Machine-learning estimates, not calculations

{"compound": "Ta (111) (Im-3m) deposited on AgAlSe2 (110) (I-42d)", "method": "ML-estimated r2SCAN+rVV10", "remark": "this method failed a lab check: work of separation", "ideal work of separation (W_sep) [J/m2]": 2.42}
{"compound": "NbAu2 (10-10) (P6/mmm) deposited on SrSb2O6 (11-20) (P-31m)", "method": "ML-estimated r2SCAN+rVV10", "remark": "this method failed a lab check: work of separation", "ideal work of separation (W_sep) [J/m2]": 3.71}
{"compound": "Au (001) deposited on Ti-terminated Ti2SnC (0001) (211 MAX type)", "method": "ML-estimated r2SCAN+rVV10", "remark": "this method has passed no lab check, and failed one on pairs that react", "separation work [J/m2]": 4.34}
{"compound": "CuPd(110) on BaO-ended BaTiO3(001) (cubic perovskite structure)", "method": "ML-estimated r2SCAN+rVV10", "remark": "this method failed a lab check: a work of adhesion's change between two substrates", "separation work [J/m2]": 0.85}
{"compound": "Co2Si (101) (Pnma) deposited on V6Si5 (011) (Ibam)", "method": "ML-estimated r2SCAN+rVV10", "ideal work of separation (W_sep) [J/m2]": 4.48}
{"compound": "Ti2AlN (0001) (P63/mmc) deposited on BaF2 (110) (Fm-3m)", "method": "ML-estimated r2SCAN+rVV10", "remark": "this method failed a lab check: work of separation", "ideal work of separation (W_sep) [J/m2]": 0.75}
{"compound": "Ni3B (001) (Pnma) deposited on Zn2V2O7 (111) (C2/m)", "method": "ML-estimated r2SCAN+rVV10", "remark": "this method failed a lab check: work of separation", "ideal work of separation (W_sep) [J/m2]": 1.79}
{"compound": "CaZn2As2 (10-11) (P-3m1) deposited on CaS (100) (Fm-3m)", "method": "ML-estimated r2SCAN+rVV10", "ideal work of separation (W_sep) [J/m2]": 0.85}
{"compound": "ScN (100) (Fm-3m) deposited on Tm2O2S (0001) (P-3m1)", "method": "ML-estimated r2SCAN+rVV10", "ideal work of separation (W_sep) [J/m2]": 1.37}
{"compound": "Ba2PbO4 (112) (I4/mmm) deposited on K2S3 (110) (Cmc21)", "method": "ML-estimated r2SCAN+rVV10", "ideal work of separation (W_sep) [J/m2]": 0.68}
{"compound": "TbZn (100) (Pm-3m) deposited on Ti (10-10) (P63/mmc)", "method": "ML-estimated r2SCAN+rVV10", "ideal work of separation (W_sep) [J/m2]": 3.26}
{"compound": "TiO2 (112) (I41/amd) deposited on CaI2 (0001) (P-3m1)", "method": "ML-estimated r2SCAN+rVV10", "ideal work of separation (W_sep) [J/m2]": 0.21}
{"compound": "CoB (001) (Pnma) deposited on K3Sb (0001) (P63/mmc)", "method": "ML-estimated r2SCAN+rVV10", "remark": "this method failed a lab check: work of separation", "ideal work of separation (W_sep) [J/m2]": 1.2}
{"compound": "Rh(111) on V-ended SrVO3(001) (cubic perovskite structure)", "method": "ML-estimated r2SCAN+rVV10", "remark": "this method has passed no lab check, and failed one on pairs that react", "separation work [J/m2]": 1.85}
{"compound": "Im-3m Mo(110) on Pm-3m ZrRu(110)", "method": "ML-estimated r2SCAN+rVV10", "ideal work of separation (W_sep) [J/m2]": 5.33}
{"compound": "CdS (0001)B (P63mc) deposited on Ge2Sb2Te5 (0001) (P-3m1)", "method": "ML-estimated r2SCAN+rVV10", "ideal work of separation (W_sep) [J/m2]": 0.34}